Bear in mind that NaMnO4 has an ML-estimated highest zone-centre phonon frequency of 901 cm-1.
Assume the ML-estimated work function φ of Ba3O20 is 3.30 eV.
The ML-estimated bulk modulus exhibited by Ca2Te0.15Se0.85O4 is 59 gigapascals.
Hi all, just a reminder that the ML-estimated Debye temperature of Ir15Sc2O15 is 324 K.